Estimated by a model fitted to DFT

We ran ML-predicted HSE06 on C on O's site next to interstitial Co in θ-Al2O3 and found that its binding energy when E_F lies at the valence band's top is -2.67 eV.
We ran ML-predicted HSE06 on one Be atom in place of a host Ge atom and one Hf atom in place of a host Ge atom side by side in α-quartz GeO2 (space group P3121) (remark: shallow levels aren't counted) and found that its thermodynamic charge transition level (0/-1) from the valence band is 2.59 eV.
When Ca substituting for Zn next to an extra, interstitial F atom in zinc-blende ZnSe is calculated with ML-estimated HSE06, the binding energy (positive if they attract) (Ca_Zn(0) + F_i(+1) → Ca_Zn–F_i(+1)) is 0.33 eV.
When a manganese interstitial beside a fluorine atom occupying an oxygen site in beta-Ga2O3 is calculated with estimated HSE06 (remark: shallow levels aren't counted), the transition level below conduction band (+2/+1) is 1.06 eV.